These calculated values have been blurred a little, so none is exact.

We consider Tl replacing Ge or Si at the interface between Ge and the Si(110) substrate (1.59 x 10^14 cm^-2), for which the approximate DFT-HSE06 segregation energy from bulk Si is -0.31 eV.
In this work, the (2+/3+) level relative to the valence band maximum for a La–Cu defect pair (La_Al–Cuᵢ) in sapphire (aluminium oxide) (remark: La_Al–Cu_i(+2) is lower with its parts further apart) at the approximate DFT-r2SCAN level is about 0.82 eV.
For the P–vacancy pair (E center) (P_Ge–V_Ge) in Ge (germanium), we find the approximate DFT-HSE06 pairing energy (P_Ge[+] + V_Ge[4-] → (P_Ge–V_Ge)[3-], positive = bound) to be 0.74 eV.
Checked the approximate DFT-HSE06 [0 0 1] migration barrier for Beᵢ diffusion in ZrSiO₄ (zirconium orthosilicate) (I4₁/amd, zircon-type, doubly positive) and got about 0.46 eV.
For Agᵢ diffusion in YF₃ (yttrium trifluoride) (Pnma, orthorhombic, net charge 0, unpaired electrons: 1), the approximate DFT-r2SCAN [0 1 0] migration barrier is 0.5 eV.
The table lists the approximate DFT-r2SCAN segregation energy from bulk Si for Cu as an interstitial at the interface of Ge on Si(001) (0.84×10¹⁴ per cm²) (remark: another sort of site lies lower) as 0.00 eV.
Entry for the GdSi₂/β-Ga₂O₃(001) interface (remark: this method failed its lab check; 4f levels left out): approximate r2SCAN with HSE06 band edges Schottky barrier to the valence band = 4.09 eV.
With approximate HSE06 + spin-orbit coupling, the VBO (In₀.₈₁₂₅Al₀.₁₈₇₅As₀.₈₁₂₅Sb₀.₁₈₇₅ relative to GaSb) for the In₀.₈₁₂₅Al₀.₁₈₇₅As₀.₈₁₂₅Sb₀.₁₈₇₅/GaSb interface, coherently strained to (001)-oriented GaSb is -0.6 eV.
Our approximate r2SCAN+rVV10 estimate of the separation work for Ba(110) on Al-ended Ti2AlC(0001) (211 MAX structure) is 1.1 J/m^2.
Using approximate DFT-HSE06, we find that the pairing energy (neutral defects, positive = bound) for a Hf–Si defect pair (Hf_Al–Si_Al) in AlN (aluminium nitride) is about 1.34 eV.
If you need the VBO (In₀.₅₆₂₅Ga₀.₄₃₇₅As relative to GaAs₀.₆₈₇₅Sb₀.₃₁₂₅) for In0.5625Ga0.4375As/GaAs0.6875Sb0.3125 on InP(001), approximate HSE06 + spin-orbit coupling gives -0.19 eV.
The VBO (Sr₂ZnN₂ relative to Sr₃BiN) that approximate r2SCAN+rVV10 with HSE06 band edges assigns to I4/mmm Sr2ZnN2(001) on Pm-3m Sr3BiN(100) is -0.5 eV.
Next is Mg on Al's site next to interstitial Cu in alpha-Al2O3 (R-3c) (remark: the host may rearrange around Mg_Al–Cu_i(-2); Mg_Al–Cu_i can rearrange into a lower defect; the host may rearrange around Cu_i(-1)), where approximate DFT-r2SCAN puts the pairing energy (Mg_Al[-] + Cuᵢ[-] → (Mg_Al–Cuᵢ)[2-], positive = bound) at 0.03 eV.
The (2-/-) level's depth below the conduction band minimum that approximate DFT-HSE06 assigns to a F–Zr defect pair (F_O–Zr_La) in hexagonal lanthanum(III) oxide (remark: a level of F_O–Zr_La(-2) may be missing) is about 0.20 eV.
Property: segregation energy per point defect; system: the Ru (11-23) grain boundary (structure 2) with vacancies at both the loose and tight sites; approximate DFT-r2SCAN value: -1.7 eV.
For Cr solute in Cu at 800 K, the approximate DFT-r2SCAN segregation energy at the most favorable site is about -0.55 eV.
Approximate DFT-HSE06 predicts the pairing energy (neutral defects, positive = bound) for an As–H defect pair (As_Si–Hᵢ) in alpha-quartz silicon dioxide to be about 4.53 eV.
